These calculated values have been blurred a little, so none is exact.

For reference, the approximate DFT-r2SCAN band offset shift (Ge − Si) for Sn_Ge or Sn_Si at the Ge/Si(001) interface (0.84 x 10^14 cm^-2) is about 0.00 eV.
Result for a nearest-neighbor F_O–Va_O pair in wurtzite ZnO, approximate PBE0 level, (3+/+) CTL above the VBM: about 1.28 eV.
The table lists the approximate DFT-r2SCAN segregation energy at the most favorable site for Te solute in Mo at 500 K as -1.4 eV.
In this work, the conduction band offset (InAs0.1875P0.8125 relative to InAs0.0625P0.9375) for the junction between InAs1−xPx (x = 0.9375) and InAs1−xPx (x = 0.8125), (001) orientation, at the in-plane lattice constant of InP at the approximate HSE06+SOC level is -0.07 eV.
Within approximate DFT-r2SCAN, the binding energy E_b for Sc_Hf^{-} + Li_i^{+} → (Sc_Hf-Li_i)^{0} (positive means attraction) for a nearest-neighbor Sc_Hf–Li_i pair in monoclinic HfO2 comes to 0.8 eV.
Note that the approximate DFT-HSE06 binding energy E_b for p-type limit, E_F = E_v (positive means attraction) for a nearest-neighbor Zn_Si–H_i pair in Si-I is about 0.9 eV.
Turning to a nearest-neighbor La_Zr–Mg_Zr pair in monoclinic ZrO2, the approximate DFT-HSE06 metastable (2-/3-) CTL below the CBM amounts to about 3.48 eV.
